Formula & Symmetry & Case & Theory & E$_{vac}$ − E$_{VBM}$ [eV] \\
\hline
Fr4SrCdTe4 & I222 & (001) surface, from the bulk band edges & ML-HSE06 hybrid DFT & 3.7 \\